MoNi3 on β-Ga2O3 (-201) by ML-r²SCAN -> interface energy 2.06 J/m²
CdS (F-43m), gallium on the cadmium site by ML-DD-RSH-CAM (remark: further charges may be stable) -> transition level above valence band (0/-1) 3.13 eV
interface of AlGaAs (Al content 50%) with AlGaAs (Al content 43.75%) grown on GaAs(110) by ML-HSE06 + spin-orbit coupling (remark: this method failed a lab check) -> electron barrier from the first layer into the second 0.00 eV
tetragonal AlGaAs2 (100) [zincblende (110)]/trigonal magnesium iodide (0001) by ML-r²SCAN+rVV10 with HSE06 band edges -> valence offset (film less substrate) 1.42 eV
RuSi (P2_1/c) by ML-r²SCAN -> bulk modulus 230 GPa
In2NiSn2Pd4 (Ibam) by ML-r²SCAN+rVV10 -> bulk modulus 128 GPa
interface of GaAsP (P content 62.5%) with germanium grown on GaAs(110) by ML-HSE06 + spin-orbit coupling (remark: this method failed a lab check) -> hole barrier from the first layer into the second -0.77 eV
InNiGa (P21/c) by ML-r²SCAN+rVV10 -> formation energy -0.23 eV/atom
Ni7Te4 (P2_12_12), (001) surface by ML-RPBE -> adsorption energy of OOH by RPBE 4.12 eV
Ba2Cu6Sb9Pb (I4/mmm) by ML-r²SCAN+rVV10 -> formation energy -0.28 eV/atom
Be2HgSiTe3Se (Cm), tin on the silicon site by ML-HSE06 (remark: further charges may be stable) -> transition level above valence band (0/-1) 1.29 eV
amorphous Ti0.65Si0.2In0.15O1.925 by ML-r²SCAN with HSE06's shift (remark: a learned potential made the glass; this method failed a lab check) -> predicted Tauc gap 4.15 eV
ordered BaTe0.2Se0.8 (Immm), (011) surface by ML-r²SCAN+rVV10 -> surface energy 0.57 J/m2
Cs3Y(AsO4)2 (P21), interstitial H, in the growth that favours it most by ML-r²SCAN with HSE06 band edges (remark: further charges may be stable) -> formation energy with Fermi level in mid gap 0.64 eV
CuBe6Ag2S6 (I4/mmm) by ML-r²SCAN -> predicted band gap 0.08 eV
Ta2H6N8O3 (P-1) by ML-r²SCAN+rVV10 -> electron effective mass 3.8 m_e
Al5S7 (C2/m), (010) surface by ML-RPBE -> adsorption energy of N by RPBE 0.25 eV
Sc6CO3Nb2 (C2/m) by ML-r²SCAN -> plasma frequency 2.71 eV
RhPtCuAl (F-43m) by ML-r²SCAN -> formation energy -0.70 eV/atom
YIn on InGaAs2 (001) by ML-r²SCAN with HSE06 band edges (remark: this method failed a lab check) -> electron barrier -0.39 eV
Ca2SnO4 (I4/mmm), Va_O migration, ion charge: -2, path: the easiest by ML-r²SCAN on a learned potential's paths -> migration barrier 0.43 eV
orthorhombic molybdenum trioxide (100)/tetragonal calcium peroxide (001) by ML-r²SCAN+rVV10 with HSE06 band edges -> valence offset (film less substrate) -1.72 eV
amorphous Sn0.77In0.14Mg0.09O1.84 by ML-r²SCAN (remark: a learned potential made the glass) -> static dielectric constant 14.6
BaLuIrAu (F-43m) by ML-r²SCAN -> resistivity at 300 K 23.0 μΩ cm